Values estimated by a neural network for materials that may not exist (not simulated directly)

With ML-r2SCAN+rVV10, we obtain for CoSi(110) (P2_13) with a WSi2(101) (I4/mmm) overlayer (remark: this method failed a lab check) a W_sep of 3.2 J m-2.
Calculations on Nb2AlC(0001) (P6_3/mmc) with an YSi2(001) (I4_1/amd) overlayer with ML-r2SCAN+rVV10 (remark: this method failed a lab check) yield a W_sep of 4.2 J m-2.
Calculations on SiO2(100) (P4_12_12) with a Dy2O3(110) (Ia-3) overlayer, coincidence cell 3 with ML-r2SCAN+rVV10 (remark: this method failed a lab check) yield a W_sep of 3.0 J m-2.
With ML-r2SCAN+rVV10, we obtain for InSb(110) (F-43m) with a GaN(11-20) (P6_3mc) overlayer (remark: this method failed a lab check) a W_sep of 0.8 J m-2.